Surrogate-model predictions for materials that may not exist (not first-principles results).

- Tl3YBa (space group Cmcm): ML-r²SCAN interband ε2 (5 eV) 5.6
- InAuPa (space group P-62m): ML-r²SCAN interband ε2 (5 eV) 8.3
- Ag2CaAs2 (space group I4/mmm): ML-r²SCAN interband ε2 (5 eV) 7.3
- Pd2Mg3Al3 (space group C2/m): ML-r²SCAN interband ε2 (5 eV) 4.3